Surrogate-model predictions

crystal, method, W_sep [J m-2]
ZrTe2(0001) on Ir(111), ML-predicted r2SCAN+rVV10, 1.32